Estimates for ideal, clean interfaces

compound, functional, remark, result
cubic HfW2(110) on rock-salt MgO(100), surrogate r²SCAN+rVV10, this method failed a lab check: work of separation, work of separation per unit area 1.5 J/m²
CsCl-type ThTe(110) on bcc Cs(110), surrogate r²SCAN+rVV10, -, work of separation per unit area 0.4 J/m²
cubic Pd13Te3(100) on cubic RbCaF3(100), surrogate r²SCAN+rVV10, this method failed a lab check: work of separation, work of separation per unit area 0.7 J/m²
Cd(0001) on WO3(−101) (monoclinic tungsten trioxide structure), surrogate r²SCAN+rVV10, this method failed a lab check: a work of adhesion's change between two substrates, interface separation energy 0.6 J/m²
tetragonal Ta3B2(100) on rock-salt NdTe(100), surrogate r²SCAN+rVV10, -, work of separation per unit area 2.3 J/m²
F-43m ScNiSb(110) on I4/mmm Ba2ZrO4(001), surrogate r²SCAN+rVV10, -, work of separation per unit area 1.3 J/m²
rhombohedral RbHoS2(11-20) on orthorhombic AlGaN2(010) [wurtzite (10-10)], surrogate r²SCAN+rVV10, -, work of separation per unit area 0.9 J/m²
hcp Er(0001) on tetragonal CuGaS2(101), surrogate r²SCAN+rVV10, this method failed a lab check: work of separation, work of separation per unit area 2.8 J/m²
tetragonal ZrSiSe(001) on δ-Ni2Si(100), surrogate r²SCAN+rVV10, -, work of separation per unit area 1.4 J/m²
P42/nmc HgI2(001) on P-6m2 GaSe(0001), surrogate r²SCAN+rVV10, -, work of separation per unit area 0.2 J/m²
Pnnm FeAs2(010) on P42/mnm MnO2(101), surrogate r²SCAN+rVV10, -, work of separation per unit area 1.5 J/m²
I-4 Ni3P(100) on Fm-3m Cu(111), surrogate r²SCAN+rVV10, -, work of separation per unit area 3.1 J/m²
cubic TlBr(110) on monoclinic TiS3(10-1), surrogate r²SCAN+rVV10, -, work of separation per unit area 0.4 J/m²
C2/m CoGe(100) on Fm-3m Al(111), surrogate r²SCAN+rVV10, -, work of separation per unit area 2.8 J/m²
tetragonal TiH2(101) on TiO2(110) [P42/mnm], surrogate r²SCAN+rVV10, this method failed a lab check: work of separation, work of separation per unit area 1.4 J/m²
bcc Cr(110) on orthorhombic RuB2(001), surrogate r²SCAN+rVV10, -, work of separation per unit area 4 J/m²
P-6m2 MoP(10-11) on P63/mmc Tb(10-11), surrogate r²SCAN+rVV10, -, work of separation per unit area 3.4 J/m²
C49 ZrSi2(001) on β-Mo2N(001), surrogate r²SCAN+rVV10, -, work of separation per unit area 2.9 J/m²
cubic PtSn2(111) on trigonal MgBe2N2(0001), surrogate r²SCAN+rVV10, this method failed a lab check: work of separation, work of separation per unit area 0.4 J/m²
cubic HfN(100) on monoclinic Sc2Si2O7(110), surrogate r²SCAN+rVV10, this method failed a lab check: work of separation, work of separation per unit area 1.9 J/m²
Pmn21 Ag3PS4(100) on Immm Rb2PtS2(011), surrogate r²SCAN+rVV10, -, work of separation per unit area 0.6 J/m²
L12 ThRh3(111) on cubic TiRu(100), surrogate r²SCAN+rVV10, -, work of separation per unit area 4.4 J/m²
hexagonal Ru(0001) on hexagonal Zr(10-11), surrogate r²SCAN+rVV10, -, work of separation per unit area 5.1 J/m²
I4/mmm ZrAl3(101) on Fm-3m Rb2Se(110), surrogate r²SCAN+rVV10, this method failed a lab check: work of separation, work of separation per unit area 0.6 J/m²
Fm-3m Pd(110) on Pnma Pt2Ge3(201), surrogate r²SCAN+rVV10, -, work of separation per unit area 3.9 J/m²
P3112 V6C5(0001) on R-3m Bi(0001), surrogate r²SCAN+rVV10, -, work of separation per unit area 1.1 J/m²
monoclinic NiPS3(001) on trigonal HfS2(0001), surrogate r²SCAN+rVV10, -, work of separation per unit area 0.3 J/m²
tetragonal TiAl3(101) on tetragonal Ta5Si3(110), surrogate r²SCAN+rVV10, -, work of separation per unit area 4.6 J/m²
hexagonal Tm(10-10) on tetragonal Ca4Sb2O(001), surrogate r²SCAN+rVV10, this method failed a lab check: work of separation, work of separation per unit area 1 J/m²
hexagonal Mg(0001) on orthorhombic LaAsTe(001), surrogate r²SCAN+rVV10, this method failed a lab check: work of separation, work of separation per unit area 0.9 J/m²
Im-3m Ta(100) on Fm-3m NbC(100), surrogate r²SCAN+rVV10, -, work of separation per unit area 5.3 J/m²
hexagonal Ta3AlC2(0001) on orthorhombic CaTiO3(100), surrogate r²SCAN+rVV10, this method failed a lab check: work of separation, work of separation per unit area 2.6 J/m²